ML-r2SCAN meta-GGA gives monoclinic CaCsAsO$_{4}$ in No. 11 an electronic permittivity by r2SCAN of 2.70.
ML-r2SCAN meta-GGA predicts that NbIrSr2O6 in P21/m, monoclinic has an electronic permittivity by r2SCAN of 7.21.
ML-r2SCAN+rVV10 gives the InSe(0001) (P6$_{3}$/mmc)/cubic YMg(100) interface (remark: this method failed a lab check) a work of separation of 2.76 J/m².
ML-r2SCAN meta-GGA predicts that orthorhombic potassium thorium titanium oxide (K$_{2}$ThTi$_{2}$O$_{7}$) in No. 36 has an electronic permittivity of 4.48.